Surrogate-model predictions

Calculations on an AgCoO2 (10-10) [P6_3/mmc]/TiNiSn (110) [F-43m] junction with ML-predicted r²SCAN+rVV10 yield a work of separation of 2.23 J m-2.
Calculations on P3121 Te(10-10) on F-43m ZnS(110) with ML-predicted r²SCAN+rVV10 yield a work of separation of 0.23 J m-2.
With ML-predicted r²SCAN+rVV10, we obtain for a Ti (0001) [P6_3/mmc]/Ag2ZnSiO4 (010) [Pc] junction (remark: this method failed a lab check: work of separation) a work of separation of 3.66 J m-2.
With ML-predicted r²SCAN+rVV10, we obtain for Im-3m W(110) on F-43m LiZnN(100) (remark: this method failed a lab check: work of separation) a work of separation of 1.63 J m-2.